{"formula": "Tl4GeS4", "sg": "Pa-3", "case": "point defect V_Ge⁰, at the Ge-rich extreme", "xc": "ML-r2SCAN+rVV10", "formation energy E_f [eV]": 3.05}
{"formula": "gadolinium molybdenum oxide (Gd3MoO7)", "sg": "P2_12_12_1", "case": "point defect V_O⁰, at the O-rich extreme", "xc": "ML-r2SCAN+U", "formation energy E_f [eV]": 4.43}
{"formula": "rubidium potassium holmium fluoride (Rb2KHoF6)", "sg": "P2_1/c", "case": "point defect V_Rb⁰, at the Rb-rich extreme", "xc": "ML-r2SCAN meta-GGA", "formation energy E_f [eV]": 7.27}
{"formula": "NaBa3SrSiS4", "sg": "I-4", "case": "neutral S vacancy, S-rich", "xc": "ML-r2SCAN meta-GGA", "formation energy E_f [eV]": 5.00}
{"formula": "silver mercury ruthenium oxide (Ag3HgRu4O12)", "sg": "R3m", "case": "point defect V_O⁰, at the O-rich extreme", "xc": "ML-r2SCAN meta-GGA", "formation energy E_f [eV]": 1.90}
{"formula": "LiCaSbSiO6", "sg": "C2", "case": "neutral O vacancy, O-rich", "xc": "ML-r2SCAN meta-GGA", "formation energy E_f [eV]": 3.56}
{"formula": "lanthanum cerium nitride (La6Ce3N10)", "sg": "C2/m", "case": "point defect V_N⁰, at the N-rich extreme", "xc": "ML-r2SCAN meta-GGA", "formation energy E_f [eV]": 1.34}
{"formula": "strontium cerium zinc sulfide (Sr2CeZnS5)", "sg": "Cmc2_1", "case": "point defect V_Zn⁰, at the Zn-rich extreme", "xc": "ML-r2SCAN+rVV10", "formation energy E_f [eV]": 3.32}
{"formula": "potassium hafnium titanium nitride (KHf2TiN4)", "sg": "R-3m", "case": "point defect V_N⁰, at the N-rich extreme", "xc": "ML-r2SCAN meta-GGA", "formation energy E_f [eV]": 3.86}
{"formula": "lanthanum silicide (LaSi2)", "sg": "I4_1/amd", "case": "point defect V_La⁰, at the La-rich extreme", "xc": "ML-r2SCAN meta-GGA", "formation energy E_f [eV]": 3.90}
{"formula": "yttrium copper carbide (Y6Cu2C)", "sg": "P2_1/c", "case": "point defect V_Cu⁰, at the Cu-rich extreme", "xc": "ML-r2SCAN meta-GGA", "formation energy E_f [eV]": 1.01}
{"formula": "nickel germanide (Ni3Ge7)", "sg": "Im-3m", "case": "point defect V_Ge⁰, at the Ge-rich extreme", "xc": "ML-r2SCAN meta-GGA", "formation energy E_f [eV]": -0.44}